Estimates, from a fitted model

Each compound, then its ML-estimated electron effective mass [m₀]
Rb2DyCl5 = 1.52
KSe (dipotassium diselenide) = 0.472
P-3m1 Ba₂SrSb₂ = 0.489